# Machine-learning estimates for known or invented materials

1. LaYScAlO$_{6}$ in Pc: ML-GW (G0W0 from r2SCAN) predicted band-gap energy 7.19 eV
2. Ba$_{8}$Zn$_{5}$Te$_{3}$Se$_{10}$ in I4/mmm: ML-r²SCAN clamped-ion permittivity ε$_{∞}$ computed with the r2SCAN functional 6.09
3. amorphous Hf79Zr16Al5 oxynitride with 33% N: ML-r2SCAN+rVV10 (remark: a learned potential made the glass) per-atom formation energy -3.00 eV per atom
4. AlRe2 in P63/mmc: ML-r²SCAN formation energy -0.12 eV per atom
5. amorphous Ga59Ta41 oxide: ML-r2SCAN+rVV10 (remark: a learned potential made the glass) mass density ρ$_{m}$ 6.33 g cm⁻³
6. CoAl(110)/V-terminated V$_{2}$AlC(0001) (211 MAX type) interface: ML-r2SCAN+rVV10 (remark: this method failed a lab check) interfacial work of separation 4.99 J m⁻²
7. Ce$_{2}$Ge$_{3}$O$_{9}$ in P-1: ML-HSE clamped-ion dielectric permittivity ε(∞) 3.69
8. C$_{16}$H$_{32}$Bi$_{6}$NiO$_{14}$ in P-1: ML-HSE predicted band-gap energy 3.51 eV
9. Sr$_{4}$Zn$_{3}$In in I4/mmm: ML-r²SCAN predicted band-gap energy 0.00 eV
10. GaTaO4 in P2/c, Ta on Ga's site: ML-HSE (remark: further charges may be stable) (1+/0) CTL above the VBM 4.75 eV
11. Pd₂PrSb₂ in I4/mmm, no. 139: ML-r²SCAN (remark: without LO-TO splitting) highest optical phonon frequency at Γ 199 1/cm
12. Nb$_{15}$Cu$_{2}$Pt$_{3}$ in C2/c: ML-r²SCAN formation energy -0.23 eV per atom
13. La$_{6}$ZnGa in I4/mmm, Ga vacancy hopping, path: the easiest: ML-r2SCAN on a learned potential's paths barrier height for migration 1.36 eV
14. ErMoO$_{4}$F in P2$_{1}$/c, Sc$_\text{Er}$: ML-HSE (remark: further charges may be stable; 4f levels left out) acceptor ionization energy (0/1−) 5.12 eV
15. TaRu/Si(111), with interfacial Cl: ML-r2SCAN with HSE06 band edges (remark: this method failed a lab check) φ$_{Bn}$ 0.51 eV
16. K$_{2}$HfNpSiS$_{7}$ in C2/m: ML-HSE predicted band-gap energy 2.54 eV
17. β-In0.25Ga1.75O3/β-AlGaO3 on β-AlIn0.5Ga0.5O3(001): an ML model of a dielectric-dependent hybrid+SOC (remark: this method failed a lab check) E$_{v}$(first layer) - E$_{v}$(second layer) 0.07 eV
18. Hf$_{16}$Cu$_{4}$NiIr$_{3}$ in I4/mmm: ML-r²SCAN shear modulus 60 GPa
19. C$_{2}$H$_{3}$BF$_{4}$LiN in P2$_{1}$/c: ML-HSE predicted band-gap energy 8.53 eV
20. PtAu$_{2}$In$_{2}$Bi$_{2}$ in C2/m: ML-r2SCAN+rVV10 incompressibility 84 GPa
21. CaPr$_{2}$Mg$_{8}$In$_{2}$Co in P4/mmm: ML-r²SCAN shear modulus 30.2 GPa
22. a-Al$_{0.9}$Mg$_{0.1}$O$_{0.88}$N$_{0.38}$ on an InSb substrate: ML-r2SCAN with hybrid band edges (remark: a learned potential made the glass; this method failed a lab check) conduction band discontinuity (insulator minus the semiconductor) 2.90 eV
23. SmRhSb2 in P4/nmm: ML-r²SCAN electrical resistivity at 300 K 44.7 micro-ohm cm
24. NaAgSiS3 in P-31m: ML-r2SCAN+rVV10 (remark: without LO-TO splitting) highest optical phonon frequency at Γ 572 1/cm
25. CoRh2Ge4 in C2/m: ML-r²SCAN plasma energy 3.69 eV
26. Y$_{2}$In$_{4}$Se$_{5}$S$_{6}$ in Cm: ML-HSE predicted band-gap energy 1.73 eV
27. Na$_{2}$Mg$_{3}$Fe$_{5}$O$_{10}$ in P-1: ML-r2SCAN+U effective mass of a hole (m*$_{h}$) 13.7 m_e
28. film of SnF$_{3}$(100) (Fm-3m) on Ge(110) (Fd-3m), lattice match 3: ML-r2SCAN+rVV10 with HSE06 band edges E$_{v}$(film) - E$_{v}$(substrate) -3.06 eV
29. Mn2Nb3Al6Ni9 in P1: ML-r²SCAN electrical resistivity at 300 K 92 micro-ohm cm
30. PtGa in Pnma, Pt–Ga antisite pair, charge: 0: ML-r²SCAN site-exchange energy for two neighboring atoms 2.27 eV
31. a-Lu$_{0.8}$Hf$_{0.2}$O$_{1.6}$ on a 4H-SiC substrate: ML-r2SCAN with hybrid band edges (remark: a learned potential made the glass; this method failed a lab check) conduction band discontinuity (insulator minus the semiconductor) 0.19 eV
32. Ba3Al4Ag2SnTe6 in P-1: ML-r2SCAN+rVV10 average lattice thermal conductivity κ$_{L}$ at 300 K without isotope scattering (Boltzmann transport equation, r2SCAN) 0.61 W/m-K